# Learned estimates of DFT results for known or invented materials

[ML-r2SCAN+rVV10] C7H6ClN5(001) in P2_1/c, monoclinic, from the bulk band edges: ionization energy = 6.21 eV
[ML-DFT-HSE06] Ca5P8(010) in C2/m, monoclinic, from the bulk band edges: ionization energy = 4.03 eV
[ML-DFT-HSE06] arsenopyrite AsFeS(001), from the bulk band edges: ionization energy = 5.63 eV
[ML-r2SCAN+U] CrCl3 in R-3c, (11-20) surface, from the bulk band edges: ionization energy = 8.08 eV
[ML-DFT-HSE06] CuS5SbSr2(010) in Cmc2_1, orthorhombic, from the bulk band edges: ionization energy = 5.81 eV
[ML-DFT-HSE06] Cu2S17Si7Te2Zn(1-10) in P-1, triclinic, from the bulk band edges: ionization energy = 6.23 eV
[ML-DFT-HSE06] CuHgMo2O12Sr4(100) in C2/m, monoclinic, from the bulk band edges: ionization energy = 6.74 eV
[ML-DFT-HSE06] Sc4S3O3 in P21, (40-1) surface, from the bulk band edges: ionization energy = 6.35 eV
[ML-DFT-HSE06] Cs3Mo2O8(11-2) in C2/c, monoclinic, from the bulk band edges: ionization energy = 7.12 eV
[ML-r2SCAN+U] NaScO2 in R3, (11-20) surface, from the bulk band edges: ionization energy = 4.93 eV
[ML-r2SCAN+U] CaNiO2(110) in P4/mmm, tetragonal, from the bulk band edges: ionization energy = 4.19 eV
[ML-DFT-r2SCAN] B6O12SZn4(100) in I-43m, cubic, from the bulk band edges: ionization energy = 8.05 eV
[ML-DFT-HSE06] ClF11KRbS(100) in Pnma, orthorhombic, from the bulk band edges: ionization energy = 9.09 eV
[ML-DFT-HSE06] Al4S7Sr(110) in Pmn2_1, orthorhombic, from the bulk band edges: ionization energy = 7.18 eV
[ML-DFT-HSE06] ordered Mg0.5Hg0.5Se(112) in P-4m2, tetragonal, from the bulk band edges: ionization energy = 6.29 eV
[ML-r2SCAN+rVV10] Ag2H8N4O12(11-2) in C2/c, monoclinic, from the bulk band edges: ionization energy = 6.28 eV